README: all listed values are machine-learned estimates of what the stated method would give and should not be cited as calculations or measurements. Some random noise has been added.

ML-predicted HSE06 neutral-pair binding energy for the first-neighbour pair formed by one N atom in an interstitial position and Au on a host lattice site in Ge: 0.81 eV.
Going by ML-predicted HSE06, the defect binding energy (pair and separate parts all uncharged, positive means bound) for the Fe-on-Si substitution and substitutional Pt on neighbouring sites in silicon should be 0.5 eV.
Within the ML-predicted HSE06 approximation, the trapping energy (energy released when the neutral cluster binds one more neutral interstitial) for silicon containing an interstitial Ag atom attached to the vacancy-dopant cluster SeV takes the value about 3.9 eV.
The film-substrate work of separation (including relaxation, with the impurity remaining on the surface where it is more stable) for the interface between Sc(0001) and TaN-ended ε-TaN-type TaN(0001) containing 8.6 atoms/nm² of B (remark: this method has passed no lab check, and failed one on pairs that react), according to ML-predicted r2SCAN+rVV10, is 2.9 J/m².
Evaluating the complex binding energy (sum of the two neutral formation energies minus that of the neutral pair) for O at an interstitial site in the first coordination shell of Se at a site normally held by O in Si2N2O with ML-predicted HSE06 gives -0.13 eV.
Here the pair binding strength (energy by which the neutral pair lies below its separate neutral constituents) for the 1NN complex of a single Sb atom replacing S with Ni substituting for W in monolayer WS2 is given by ML-predicted HSE06 as 1.2 eV.
The work of separation (relaxed, with the impurity staying on whichever surface gives the lower energy) obtained with ML-predicted r2SCAN for Ni(111) bonded to N-ended ε-Fe2N-type Ta2N(-12-11) with Cl at a dose of 1.3e15 cm^-2 in between (remark: not checked against measurements) is 0.9 J/m2.
System: a layer of RuAl(110) on a substrate of CrB-type TaB(111) with 11.8 C atoms per square nanometre sandwiched between them (remark: not checked against measurements); functional: ML-predicted r2SCAN; relaxed work of separation (cost per unit area of detaching the film, with the impurity on the more favourable face): 2.59 J/m2.
Result for Sr(001) bonded to BaO-ended BaZrO3(001) (cubic perovskite structure) with 3.6 atoms/nm² of F in between (remark: not checked against measurements), ML-predicted r2SCAN level, relaxed separation work: 0.79 J/m².
System: CoSi(110) (FeSi structure) covered first with a sheet density of 1.1e15 F atoms per cm² and then with Cu(001) (remark: not checked against measurements); functional: ML-predicted r2SCAN; work of separation (relaxed separated slabs minus the joined interface, per unit area, with the impurity on its preferred side): 0.1 J/m2.
We consider the Ag interstitial at the Os (hcp)/Ge(001) interface (remark: an idealized interface), for which the ML-predicted r2SCAN dopant segregation energy is -2.5 eV.
